Surrogate-model predictions

HfZrO4 (Pc), nearest-neighbor pair of interstitial N and an Y_Hf substitution, an ordered alloy by ML-predicted HSE06 (remark: shallow levels aren't counted) → transition level above valence band (+2/+1) 1.35 eV
α-quartz SiO2, Zn replacing a Si atom beside a Nb atom occupying a Si site by surrogate HSE06 (remark: shallow levels aren't counted) → thermodynamic charge transition level (-1/-2) from the valence band 6.59 eV
wurtzite AlN (P63mc), S_N-Na_i complex by ML-predicted HSE06 (remark: shallow levels aren't counted) → location of ε(+2/+1) above the valence band edge 4.59 eV
β-Ga2O3, substitutional Be on the Ga site with Ta substituting for Ga as its nearest neighbour by ML-HSE06 (remark: shallow levels aren't counted) → E(+2/+1) − E_VBM 0.35 eV
4H-SiC, Cl_C-Li_i pair by ML-HSE06 (remark: shallow levels aren't counted) → +1/0 thermodynamic level (from VBM) 2.42 eV
zinc-blende ZnTe, complex of N at a Te site and substitutional Si on the Te sublattice by ML-HSE06 (remark: shallow levels aren't counted) → -1/-3 thermodynamic level (from VBM) 1.02 eV
hexagonal BN, N monovacancy next to one Cl atom in place of a host N atom by ML-HSE06 (remark: shallow levels aren't counted) → location of ε(+3/+2) above the valence band edge 0.98 eV
monoclinic ZrO2 (P21/c), substitutional In on the Zr site in the first coordination shell of Si on the Zr sublattice by ML-HSE06 (remark: shallow levels aren't counted) → position of the -1/-2 level above the VBM 4.99 eV
α-Al2O3, nearest-neighbour configuration of an interstitial O atom and the Al monovacancy by ML-HSE06 (remark: shallow levels aren't counted) → thermodynamic 0/-1 level above the valence band 1.45 eV
rutile GeO2, complex of Cd substituting for Ge and an extra, interstitial F atom by ML-predicted HSE06 (remark: shallow levels aren't counted) → energy of the +1/0 transition above the valence band top 0.28 eV
β-Si3N4, Be on Si's site next to Sr on Si's site by ML-estimated HSE06 (remark: shallow levels aren't counted) → transition level for +1/0 relative to the VBM 0.69 eV
zinc-blende indium phosphide (F-43m), pair made of interstitial vanadium and Fe on the In site by surrogate HSE (remark: shallow levels aren't counted) → transition level ε(+2/+1) measured from the VBM 0.57 eV
monoclinic HfO2, Sc on Hf's site next to interstitial Ni by surrogate HSE06 (remark: shallow levels aren't counted) → thermodynamic charge transition level (-2/-3) from the valence band 5.68 eV
zinc-blende GaAs, Fe substituting for Ga with a single C interstitial as its nearest neighbour by ML-HSE06 (remark: shallow levels aren't counted) → transition level for +1/0 relative to the VBM 0.37 eV
diamond cubic Si (Fd-3m), nearest-neighbor pair of interstitial Cl and a C_i interstitial by ML-HSE06 (remark: shallow levels aren't counted) → thermodynamic 0/-1 level above the valence band 0.99 eV
hafnon, HfSiO4, As on O's site next to B on Si's site by ML-estimated HSE06 (remark: shallow levels aren't counted) → +1/0 thermodynamic level (from VBM) 2.73 eV
rutile SnO2 (P42/mnm), P substituting for O adjacent to Sb at a site normally held by Sn by ML-HSE06 (remark: shallow levels aren't counted) → ε(+2/+1) − E_V 1.49 eV
anatase TiO2 (I41/amd), S occupying one O site as a nearest neighbour of the V_O defect by ML-HSE06 (remark: shallow levels aren't counted) → transition level above valence band (+8/+6) 1.62 eV
diamond, nearest-neighbor pair of a C_i interstitial and Si on the C site by ML-HSE06 (remark: shallow levels aren't counted) → energy of the -1/-2 transition above the valence band top 4.59 eV
germanium, Bi_Ge substitution next to a copper atom at an interstitial site by ML-HSE06 (remark: shallow levels aren't counted) → +2/0 level relative to the VBM 0.61 eV
hexagonal GaN, Y substituting for Ga as a nearest neighbour of the Mn_Ga substitutional defect by ML-HSE06 (remark: shallow levels aren't counted) → +2/+1 level, VBM-referenced 0.39 eV
2H-WSe2 (P63/mmc), Ga_Se-Li_i complex by ML-predicted HSE06 (remark: shallow levels aren't counted) → E(+1/0) − E_VBM 0.14 eV
zinc-blende CdTe, copper substituting for cadmium next to interstitial fluorine by ML-estimated HSE06 (remark: shallow levels aren't counted) → position of the +1/0 level above the VBM 0.02 eV
orthorhombic Si2N2O, B on Si's site next to Be on Si's site by ML-HSE06 (remark: shallow levels aren't counted) → -2/-3 level relative to the VBM 3.2 eV
wurtzite BeO, nearest-neighbour pair of an interstitial Cr atom and Si occupying one Be site by ML-estimated HSE06 (remark: shallow levels aren't counted) → thermodynamic charge transition level (+5/+4) from the valence band 0.99 eV
bulk 2H-MoS2, complex of a silicon atom occupying a sulfur site and a carbon atom at an interstitial site by estimated HSE06 (remark: shallow levels aren't counted) → transition level above valence band (+1/0) 0.3 eV
bixbyite In2O3, single Ca atom replacing In directly beside Li at an interstitial site by ML-predicted HSE06 (remark: shallow levels aren't counted) → ε(+1/0) − E_V 0.32 eV
rock-salt MgO, Al on Mg's site next to Te on O's site by ML-predicted HSE06 (remark: shallow levels aren't counted) → (+2/+1) level measured from the valence band maximum 1.06 eV
bulk 2H-WS2, single Nb atom replacing W next to Na at a site normally held by W by ML-predicted HSE06 (remark: shallow levels aren't counted) → -1/-2 ionization level above the VBM 0.43 eV
litharge-type SnO, Y substituting for Sn next to an extra C atom between lattice sites by ML-predicted HSE06 (remark: shallow levels aren't counted) → ε(+3/+1) referenced to the valence band edge 0.17 eV
bixbyite Y2O3, Cu_Y-Y_i complex by ML-predicted HSE06 (remark: shallow levels aren't counted) → thermodynamic charge transition level (+3/+2) from the valence band 0.55 eV
bixbyite Sc2O3, K_i interstitial beside a Zn atom occupying a Sc site by surrogate HSE06 (remark: shallow levels aren't counted) → +2/+1 ionization level above the VBM 0.46 eV